Surrogate-model predictions

[ML-predicted HSE06] MgO in Fm-3m, Zr-on-Mg substitution with a single Cl interstitial as its nearest neighbour: defect-pair binding energy for Zr_Mg(+2) + Cl_i(0) → Zr_Mg–Cl_i(+2) = 0.3 eV
[estimated HSE06] ferroelectric orthorhombic HfO2, Li_Hf-Ta_Hf pair: binding energy (positive if they attract) (Li_Hf(-1) + Ta_Hf(+1) → Li_Hf–Ta_Hf(0)) = 0.53 eV